Surrogate-model predictions

[ML-estimated DFT-HSE06] monoclinic HfO2 (space group P21/c), P on Hf's site next to Sc on Hf's site (remark: shallow levels aren't counted): (2+/+) level relative to the valence band maximum = 0.31 eV